ordered Ga₀.₂₅Al₀.₇₅P in #215, Si atom occupying an Al lattice site
functional: ML-hybrid DFT (HSE06)
remark: further charges may be stable
(0/+1) charge transition level above the VBM: 2.2 eV

MgZn4Ga4Se8S3 in I-4
functional: ML-r2SCAN and r2SCAN+rVV10
ε_s: 9

Ba₂SrV₃Sn₃N₉ in #21, (0 1 0)-oriented surface, from the bulk band edges
functional: ML-hybrid DFT (HSE06)
ionization potential: 3.2 eV

In₀.₅Al₀.₅P/GaAs heterojunction grown on Si₀.₂₁₈₇₅Ge₀.₇₈₁₂₅(110)
functional: ML-HSE06+SOC
remark: this method failed a lab check
CBM of GaAs relative to In₀.₅Al₀.₅P: 0.0 eV

Ta-terminated Ta₂N(10−11) (ε-Fe2N type)/Ga(010) interface
functional: ML-r2SCAN+rVV10
remark: this method failed a lab check
interfacial work of separation: 3.7 J/m^2

NaAlCr2O8 in C2/m
functional: ML-DFT (r2SCAN)
effective mass (holes): 2.4 m_0

amorphous Al51Sb27La12Sr10 oxide
functional: ML-DFT (r2SCAN)
remark: a learned potential made the glass
ΔE_f: -2.9 eV/atom

amorphous 85.1TiO₂·10.3La₂O₃·4.6Nb₂O₅
functional: ML-r2SCAN+rVV10
remark: a learned potential made the glass
energy of formation: -3.4 eV/atom

Cs3Y(PO4)2 in P21, Ge on Y's site
functional: ML-r2SCAN with HSE06 band edges
remark: further charges may be stable
(0/+1) charge transition level above the VBM: 3.0 eV

P4/mmm TiAl(001) on F-43m BAs(100)
functional: ML-r2SCAN+rVV10
remark: this method failed a lab check
interfacial work of separation: 3.9 J/m^2

BaCu₃Mo₂O₁₀ in #9, (0 0 1)-oriented surface, from the bulk band edges
functional: ML-DFT (r2SCAN)
ionization potential: 6.0 eV

TlTaF6 in R-3m
functional: ML-DFT (r2SCAN)
ΔE_f: -3.2 eV/atom

RhPd₂CuSi₄ in #123, (1 1 2)-oriented surface
functional: ML-DFT (PBEsol)
γ_surf: 1.0 J/m^2

Zr₆ON in #155, neutral Zr monovacancy, Zr-rich
functional: ML-DFT (r2SCAN)
ΔE_f: 3.1 eV

amorphous La0.9Sc0.1O1.5 on monolayer WSe2
functional: ML-r2SCAN with hybrid band edges
remark: a learned potential made the glass; this method failed a lab check
conduction band offset (CBO, La₀.₉Sc₀.₁O₁.₅ minus WSe₂): 3.1 eV

Sc2Co6Si3Pd3 in I-4
functional: ML-DFT (r2SCAN)
ΔE_f: -0.5 eV/atom